Machine-learning estimates, not calculations

ML-r2SCAN+rVV10 gives trigonal MgO$_2$H$_2$(0001) covered by Cu3Au-type VIr$_3$(111) (remark: this method failed a lab check: work of separation) a work of separation W$_{sep}$ of 0.5 J/m^2.

ML-r2SCAN+rVV10 gives Mn5Si3-type Ti$_5$Si$_3$(0001) covered by cubic VH$_2$(111) a work of separation W$_{sep}$ of 2.8 J/m^2.

ML-r2SCAN+rVV10 gives hexagonal V$_2$AlC(10$\bar{1}$0) covered by cubic LuMg(100) a work of separation W$_{sep}$ of 2.5 J/m^2.

ML-r2SCAN+rVV10 gives cubic HfW$_2$(111) covered by β-DyH$_2$(111) a work of separation W$_{sep}$ of 3 J/m^2.

ML-r2SCAN+rVV10 gives Co(0001) in contact with TiAl-terminated antiperovskite-type Ti$_3$AlN(001) (remark: this method has passed no lab check, and failed one on pairs that react) a work of separation W$_{sep}$ of 3.7 J/m^2.

ML-r2SCAN+rVV10 gives I213 Hg3S2Cl2(100) on F-43m YNiBi(100) a work of separation W$_{sep}$ of 1.8 J/m^2.

ML-r2SCAN+rVV10 predicts that P21/m Pt6Si5(001) on R-3m RbHoSe2(0001) (remark: this method failed a lab check: work of separation) has a work of separation W$_{sep}$ of 0.4 J/m^2.

ML-r2SCAN+rVV10 predicts that Pm-3m ScRh3(111) on P-3m1 CaMg2Bi2(0001) (remark: this method failed a lab check: work of separation) has a work of separation W$_{sep}$ of 2 J/m^2.

ML-r2SCAN+rVV10 predicts that MgCu2-type ScNi$_2$(100) covered by body-centered cubic Ta(100) has a work of separation W$_{sep}$ of 4.9 J/m^2.

ML-r2SCAN+rVV10 predicts that In(101) on Mo2N(001) (anti-anatase structure) (remark: this method has passed no lab check, and failed one on pairs that react) has a work of separation W$_{sep}$ of 2.1 J/m^2.

ML-r2SCAN+rVV10 gives cubic BaF$_2$(111) covered by hexagonal YCu$_5$(0001) (remark: this method failed a lab check: work of separation) a work of separation W$_{sep}$ of 0.8 J/m^2.

ML-r2SCAN+rVV10 predicts that V(110) on SrMoO4(001) (scheelite structure) (remark: this method failed a lab check: a work of adhesion's change between two substrates) has a work of separation W$_{sep}$ of 2.7 J/m^2.

ML-r2SCAN+rVV10 predicts that sulvanite-type Cu$_3$VSe$_4$(100) covered by tetragonal FePt(001) (remark: this method failed a lab check: work of separation) has a work of separation W$_{sep}$ of 2.1 J/m^2.

ML-r2SCAN+rVV10 gives Mo(110) in contact with TiSi$_2$(001) (C49 type) (remark: this method has passed no lab check, and failed one on pairs that react) a work of separation W$_{sep}$ of 4.1 J/m^2.

ML-r2SCAN+rVV10 gives Pm-3m ThTe(110) on F-43m BeS(110) (remark: this method failed a lab check: work of separation) a work of separation W$_{sep}$ of 0.6 J/m^2.

ML-r2SCAN+rVV10 gives rhombohedral NaHoS$_2$(10$\bar{1}$4) covered by orthorhombic RbO(001) a work of separation W$_{sep}$ of 0.3 J/m^2.

ML-r2SCAN+rVV10 predicts that C2/c Nb2O5(100) on P63/mmc BaNiO3(10-10) has a work of separation W$_{sep}$ of 0.9 J/m^2.

ML-r2SCAN+rVV10 gives Pb(111) in contact with rutile-type IrO$_2$(101) (remark: this method has passed no lab check, and failed one on pairs that react) a work of separation W$_{sep}$ of 1.6 J/m^2.

ML-r2SCAN+rVV10 predicts that cubic ScAl$_3$(111) covered by D0a Cu$_3$Al(100) has a work of separation W$_{sep}$ of 2.7 J/m^2.

ML-r2SCAN+rVV10 gives tetragonal InGaAs$_2$(100) [zincblende (110)] covered by B2 HoHg(110) (remark: this method failed a lab check: work of separation) a work of separation W$_{sep}$ of 1.8 J/m^2.

ML-r2SCAN+rVV10 predicts that hexagonal Si$_3$N$_4$(10$\bar{1}$0) covered by hexagonal Cd(0001) (remark: this method failed a lab check: work of separation) has a work of separation W$_{sep}$ of 1.4 J/m^2.

ML-r2SCAN+rVV10 gives rhombohedral LaAlO$_3$(01$\bar{1}$2) covered by orthorhombic La$_3$TaO$_7$(100) a work of separation W$_{sep}$ of 2.9 J/m^2.

ML-r2SCAN+rVV10 predicts that I4/mmm In(101) on Pm-3m SmRh(110) has a work of separation W$_{sep}$ of 1.9 J/m^2.

ML-r2SCAN+rVV10 gives tetragonal Sn(110) covered by hexagonal Ti(10$\bar{1}$0) a work of separation W$_{sep}$ of 3.2 J/m^2.